Values estimated by a neural network for possibly hypothetical materials (not simulated directly).

[ML-HSE] monoclinic C6H8CuN6O8 (P21/c, No. 14): estimated bandgap energy = 3.98 eV
[ML-HSE] orthorhombic Mn6B7BrO16 (C2221, No. 20): estimated bandgap energy = 4.71 eV
[ML-HSE] tetragonal Mg2Cu3TcO7 (I41/amd, No. 141): estimated bandgap energy = 1.84 eV
[ML-HSEsol] cubic Pb15YTe16 (Im-3m, No. 229): estimated bandgap energy = 0.00 eV
[ML-GW (G₀W₀@r2SCAN)] monoclinic Ca2ZnSi2O7 (C2/c, No. 15): estimated bandgap energy = 7.18 eV
[ML-HSE] tetragonal BePd2HfSe4 (P-42m, No. 111): estimated bandgap energy = 0.00 eV
[ML-HSEsol] monoclinic Ba16V7WO32 (C2/m, No. 12): estimated bandgap energy = 1.30 eV
[ML-HSE] orthorhombic SbBrF2 (Pmn21, No. 31): estimated bandgap energy = 4.47 eV